Estimates, from a fitted model

For each compound: ML-estimated formation enthalpy per atom [eV per atom]; ML-estimated polycrystalline bulk modulus [GPa]
V0.95Ta0.05 | -0.06 171
Ca3P3NO10 | -2.87 83
HoGaO3 | -3.14 188
lithium pertechnetate | -1.70 28.4
Mn3Sb2 | -0.16 43.3
Cd2TbBr7 | -1.49 19.4
Mg2C2O4 | -2.07 88
NdYBr3Cl3 | -2.44 26.1